To the reader: each result here is what a machine-learned model estimates the named functional would give, not a calculation or measurement. Some random noise has been added.

Question: For a vacancy of Al next to Nb on Al's site in theta-Al2O3 (C2/m), what is the pairing energy for neutral defects (energy released on pairing) in ML-DFT-HSE06? Answer: 7.4 eV.
For the binding energy for neutral pair from neutral constituents (energy cost of separating the pair) of a pair made of a lithium interstitial and a sulfur substitutional on germanium in zinc-blende Si0.5Ge0.5 (alloy with ordered site occupancy), ML-DFT-HSE06 yields 0.8 eV.
Note that the ML-DFT-HSE06 pairing energy (energy released on pairing) for neutral defects for Ca on Si's site next to Mn on Si's site in diamond cubic Si (Fd-3m) is 2.1 eV.
The predicted pair binding energy for neutral pair from neutral constituents (isolated defects minus complex) for a Be-vacancy complex in Ge, using ML-DFT-HSE06, is 0.86 eV.
Next is the interface between CuZn(110) and TaSi2(11-21) (C40 type) containing H at 0.55 monolayer coverage (remark: this method has passed no lab check, and failed one on pairs that react), where ML-r²SCAN+rVV10 puts the work of separation at 1.7 J/m².
We report the ML-r²SCAN+rVV10 relaxed work of adhesion for a film of Fe(110) on NaCl(110) (rock salt type) with O at 0.58 monolayer coverage at the interface (remark: this method failed a lab check: a work of adhesion's change between two substrates) as about 0.4 J/m².
The binding energy (positive if they attract) (between neutral defects) obtained with ML-DFT-HSE06 for a lattice vacancy next to a substitutional vanadium dopant in Si-I is about 2.77 eV.
We consider Fe on Al's site next to Mg on Al's site in wurtzite AlN (P63mc), for which the ML-DFT-HSE06 binding energy (positive if they attract) (between neutral defects) is 1.43 eV.
According to ML-DFT-HSE06, the Eb (energy cost of separating the pair) for neutral defects for As on Ge's site next to interstitial Sc in zinc-blende SiGe (F-43m, an ordered alloy) equals 0.9 eV.
The predicted overall cluster binding energy (all species neutral, positive when more stable than the fully separated parts) for a dopant-vacancy complex of composition Zn3BV in diamond-cubic Ge (#227), using ML-DFT-HSE06, is 2.7 eV.
Applied to Pt on Ge's site next to Sr on Si's site in zinc-blende SiGe (F-43m, an ordered alloy), ML-DFT-HSE06 gives the binding energy for neutral defects (energy cost of separating the pair) as 1.5 eV.
For the segregation energy for the La (fcc)/Ge(100) heterointerface hosting N at an interstitial site (remark: an idealized interface), the ML-DFT-r2SCAN value is -4.33 eV.
